Machine-learning estimates, not calculations

| Compound | Functional | Remark | Result |
|---|---|---|---|
| interface between CoAl(110) and PbO(001) | ML-predicted r2SCAN+rVV10 | this method failed a lab check: a work of adhesion's change between two substrates | work of separation (WoS) 0.75 J m-2 |
| cubic LaPt2(110)/tetragonal FePd(001) stack | ML-predicted r2SCAN+rVV10 | - | work of interfacial separation 3.15 J m-2 |
| P63/mmc Hf(10-11) on I4/mmm WSi2(001) | ML-predicted r2SCAN+rVV10 | - | work of interfacial separation 4.37 J m-2 |
| cubic YMg(100)/cubic GaP(110) stack | ML-predicted r2SCAN+rVV10 | this method failed a lab check: work of separation | work of interfacial separation 2.43 J m-2 |
| Fm-3m Co(100) on R-3m Sb2Te2Se(0001) | ML-predicted r2SCAN+rVV10 | this method failed a lab check: work of separation | work of interfacial separation 1.84 J m-2 |
| cubic YH2(110)/bcc Cr(111) stack | ML-predicted r2SCAN+rVV10 | - | work of interfacial separation 2.31 J m-2 |
| NaTl-type LiGa(110)/orthorhombic CaAg(111) stack | ML-predicted r2SCAN+rVV10 | - | work of interfacial separation 1.36 J m-2 |
| α2-Ti3Al(10-10)/hexagonal LaCu2(0001) stack | ML-predicted r2SCAN+rVV10 | - | work of interfacial separation 3.28 J m-2 |
| interface between Ni(001) and Mo2C(111) | ML-predicted r2SCAN+rVV10 | this method has passed no lab check, and failed one on pairs that react | work of separation (WoS) 3.91 J m-2 |
| hexagonal Ru(10-10)/wurtz-stannite Cu2CdSiSe4(010) stack | ML-predicted r2SCAN+rVV10 | this method failed a lab check: work of separation | work of interfacial separation 1.98 J m-2 |
| R-3 Mo3Te4(10-11) on Fd-3m Bi2Ir2O7(100) | ML-predicted r2SCAN+rVV10 | - | work of interfacial separation 1.11 J m-2 |
| rhombohedral Ni3C(11-23)/cubic RuAl(100) stack | ML-predicted r2SCAN+rVV10 | - | work of interfacial separation 4.83 J m-2 |